Estimates, from a fitted model

For each compound: ML-estimated band-gap energy [eV]; ML-estimated thermal conductivity [W/(m K)]; ML-estimated enthalpy of formation ΔH_f [eV per atom]
rubidium samarium copper sulfide (Rb₂Sm₄Cu₄S₉): 1.87 1.1 -1.6
Nd₆SiO₁₁: 5.31 1.8 -3.7
scandium tin oxide (ScSnO₃): 3.38 5.9 -2.8
Tl2TiAg2Se4: 1.46 0.33 -0.56
Ba₄.₉Sr₀.₁V₃O₁₂Cl: 3.68 1.6 -3.1
LiZn2InTe4: 1.90 3.0 -0.64
niobium thallium copper oxide (Nb₂Tl₃CuO₁₂): 2.17 2.3 -1.6
ZrAg4O4: 1.97 1.1 -1.3